Estimated by a model fitted to DFT

According to surrogate HSE06 hybrid DFT, the Zn<sub>Sc</sub>–Li<sub>Sc</sub> pair in cubic scandium oxide (remark: shallow levels aren't counted) has a (1+/0) thermodynamic transition level below the conduction band edge of 4.95 eV.
According to ML-estimated HSE06 hybrid DFT, Au on Si's site next to B on C's site in 3C-SiC (F-43m) (remark: shallow levels aren't counted) has a (1+/0) thermodynamic transition level below the conduction band edge of 2.06 eV.
At the ML-predicted HSE06 hybrid DFT level, the Ni<sub>i</sub>–Mg<sub>Ga</sub> pair in zinc-blende gallium arsenide (F-43m) (remark: shallow levels aren't counted) shows a (1+/0) thermodynamic transition level below the conduction band edge of 0.98 eV.
According to ML-predicted HSE06 hybrid DFT, the N<sub>i</sub>–Be<sub>Al</sub> pair in α-alumina (remark: shallow levels aren't counted) has a (0/1-) thermodynamic transition level below the conduction band edge of 4.48 eV.
According to estimated HSE06 hybrid DFT, the Mn<sub>i</sub>–W<sub>Ce</sub> pair in ceria (CeO<sub>2</sub>) (Fm-3m) (remark: shallow levels aren't counted) has a (6+/5+) thermodynamic transition level below the conduction band edge of 2.5 eV.
At the surrogate HSE06 hybrid DFT level, the Li<sub>i</sub>–C<sub>O</sub> pair in cassiterite (tin dioxide) (remark: shallow levels aren't counted) shows a (7+/5+) thermodynamic transition level below the conduction band edge of 1.95 eV.
At the ML-predicted HSE06 hybrid DFT level, the Se<sub>O</sub>–B<sub>La</sub> pair in hexagonal lanthanum oxide (P-3m1) (remark: shallow levels aren't counted) shows a (2+/0) thermodynamic transition level below the conduction band edge of 3.45 eV.
According to ML-estimated HSE06 hybrid DFT, the Si<sub>i</sub>–F<sub>i</sub> pair in diamond cubic silicon (Fd-3m) (remark: shallow levels aren't counted) has a (1+/1-) thermodynamic transition level below the conduction band edge of 0.18 eV.
At the ML-estimated HSE06 hybrid DFT level, Si on O's site next to Ta on Ga's site in β-Ga2O3 (C2/m) (remark: shallow levels aren't counted) shows a (7+/6+) thermodynamic transition level below the conduction band edge of 3.74 eV.
At the ML-estimated HSE06 hybrid DFT level, Re on Ga's site next to Si on Ga's site in wurtzite GaN (P63mc) (remark: shallow levels aren't counted) shows a (2+/1+) thermodynamic transition level below the conduction band edge of 1.13 eV.
According to ML-predicted HSE06 hybrid DFT, the Ta<sub>Ga</sub>–Cd<sub>In</sub> pair in CuAu-I ordered In<sub>0.5</sub>Ga<sub>0.5</sub>As (P-4m2) (an ordered alloy) (remark: shallow levels aren't counted) has a (1+/0) thermodynamic transition level below the conduction band edge of 0.01 eV.
At the ML-estimated HSE06 hybrid DFT level, the N<sub>i</sub>–Ta<sub>Zr</sub> pair in baddeleyite (zirconia) (remark: shallow levels aren't counted) shows a (3+/2+) thermodynamic transition level below the conduction band edge of 3.41 eV.
At the ML-estimated HSE06 hybrid DFT level, the Mg<sub>Zr</sub>–Al<sub>Zr</sub> pair in ordered Hf<sub>0.5</sub>Zr<sub>0.5</sub>O<sub>2</sub> (Pc) (an ordered alloy) (remark: shallow levels aren't counted) shows a (0/1-) thermodynamic transition level below the conduction band edge of 4.38 eV.
At the estimated HSE06 hybrid DFT level, Ag on Zn's site next to Lu on Zn's site in wurtzite ZnO (P63mc) (remark: shallow levels aren't counted) shows a (1+/0) thermodynamic transition level below the conduction band edge of 1.8 eV.
According to surrogate HSE06 hybrid DFT, the O<sub>i</sub>–As<sub>O</sub> pair in ferroelectric orthorhombic hafnium oxide (remark: shallow levels aren't counted) has a (1-/3-) thermodynamic transition level below the conduction band edge of 2.85 eV.
At the ML-HSE06 hybrid DFT level, the Zn<sub>Al</sub>–Nb<sub>Al</sub> pair in w-aluminum nitride (remark: shallow levels aren't counted) shows a (0/1-) thermodynamic transition level below the conduction band edge of 1.18 eV.